K5Na4Li6La5Sb10 (space group P31c) by ML-r2SCAN+rVV10 => estimated least direct gap with spin-orbit coupling 0.9 eV
HfGeO$_{4}$ (space group I4$_{1}$/amd, tetragonal) by ML-GW (G0W0 from r2SCAN) => estimated least direct gap with spin-orbit coupling 7.0 eV
LaInMoO6 (space group P-31c) by ML-hybrid DFT (HSE06) => estimated least direct gap with spin-orbit coupling 3.3 eV
FrPb$_{3}$Cl$_{7}$ (space group C2/m, monoclinic) by ML-hybrid DFT (HSE06) => estimated least direct gap with spin-orbit coupling 3.5 eV
Nb$_{2}$Pt$_{3}$S$_{8}$ (space group Pbam, orthorhombic) by ML-hybrid DFT (HSE06) => estimated least direct gap with spin-orbit coupling 1.2 eV
C7H8Cl2Pt (space group C2/c) by ML-hybrid DFT (HSE06) => estimated least direct gap with spin-orbit coupling 3.5 eV
RbAlSe$_{2}$ (space group Fddd, orthorhombic) by ML-hybrid DFT (HSE06) => estimated least direct gap with spin-orbit coupling 3.7 eV
PbMgF$_{6}$ (space group R$\bar{3}$, rhombohedral) by ML-DFT (r2SCAN) => estimated least direct gap with spin-orbit coupling 4.1 eV
B10O9N4 (space group P-62m) by ML-DFT (r2SCAN) => estimated least direct gap with spin-orbit coupling 5.2 eV
Mg$_{3}$ZrO$_{5}$ (space group Cmcm, orthorhombic) by ML-GW (G0W0 from r2SCAN) => estimated least direct gap with spin-orbit coupling 6.4 eV
Ba2Li2S6U (space group C2/m) by ML-hybrid DFT (HSE06) => estimated least direct gap with spin-orbit coupling 2.0 eV
NaGeI3 (space group R3m) by ML-r2SCAN+rVV10 => estimated least direct gap with spin-orbit coupling 1.3 eV